Predictions of a model fitted to DFT for possibly hypothetical materials

formula; symmetry; case; theory; remark; defect formation energy of the 0 charge state for E_F at the valence band edge [eV]
Ag2In2Se3S; C2; Sr substituting for Ag, growth conditions giving the lowest defect formation energy; ML-r2SCAN+rVV10 with HSE06 band edges; further charges may be stable; 1.66
BiCuOS; P4/nmm; Ge on Bi's site, in the growth that favours it most; ML-r2SCAN with HSE06 band edges; further charges may be stable; 2.03
ScPtSb (scandium platinum antimonide); F-43m; B substituting for Sb, growth conditions giving the lowest defect formation energy; ML-r2SCAN with HSE06 band edges; further charges may be stable; 3.73
InSbS; C2/m; H substituting for S, growth conditions giving the lowest defect formation energy; ML-r2SCAN+rVV10 with HSE06 band edges; further charges may be stable; 2.01
MgAuIn2S4; Fmm2; Ag on Mg's site, in the growth that favours it most; ML-r2SCAN with HSE06 band edges; further charges may be stable; 0.50
LaPtSb (lanthanum platinum antimonide); F-43m; O substituting for Sb, growth conditions giving the lowest defect formation energy; ML-r2SCAN with HSE06 band edges; further charges may be stable; 3.50
Sr3HfF10 (strontium hafnium fluoride); Cmcm; F self-interstitial, growth conditions giving the lowest defect formation energy; ML-r2SCAN with HSE06 band edges; further charges may be stable; 1.60
ZnS; F-43m; interstitial S, in the growth that favours it most; ML-r2SCAN with HSE06 band edges; further charges may be stable; 2.59
Cu2ZnSiSe3S; Cm; S vacancy defect, growth conditions giving the lowest defect formation energy; ML-r2SCAN with HSE06 band edges; further charges may be stable; 2.01
InAs (indium arsenide); P63mc; As-on-In antisite defect, growth conditions giving the lowest defect formation energy; ML-r2SCAN+rVV10 with HSE06 band edges; further charges may be stable; 1.30
Ca6GaN5 (calcium gallium nitride); P63/mcm; C substituting for N, growth conditions giving the lowest defect formation energy; ML-r2SCAN with HSE06 band edges; further charges may be stable; 2.58
t-ZrO2; -; N substituting for O, growth conditions giving the lowest defect formation energy; ML-r2SCAN with HSE06 band edges; further charges may be stable; 2.35
HgS (mercury sulfide); P3221; F substituting for S, growth conditions giving the lowest defect formation energy; ML-r2SCAN+rVV10 with HSE06 band edges; further charges may be stable; 1.34
monoclinic double perovskite Sr2DyTaO6; -; Dy vacancy defect, growth conditions giving the lowest defect formation energy; ML-r2SCAN with HSE06 band edges; further charges may be stable; 4.92
Ag2CdSiSe4; I-42m; interstitial H, in the growth that favours it most; ML-r2SCAN+rVV10 with HSE06 band edges; further charges may be stable; 1.96
rock-salt AlN; -; O substituting for N, growth conditions giving the lowest defect formation energy; ML-r2SCAN with HSE06 band edges; further charges may be stable; 3.49